Estimates, from a fitted model

For each compound: ML-estimated Debye temperature [K]; ML-estimated modulus of rigidity [GPa]; ML-estimated bulk modulus B [GPa]
Pr0.69Eu0.31IrIn5 (P4/mmm), 220, 40.1, 78
S7 Tb2 Zr2, 320, 41.8, 85
Nb0.99Rh0.01, 270, 34.8, 174
Ti2GaC0.85N0.15, 610, 113, 159
K0.9215Na0.0285Ni1.86Se2, 210, 17.6, 38.6
Tb2Ir2Pt2O9, 330, 62, 184
V0.27Nb0.73, 290, 37.7, 162
orthorhombic As3 K2 Na3 Sn1 (Pnma, No. 62), 230, 13.7, 23.9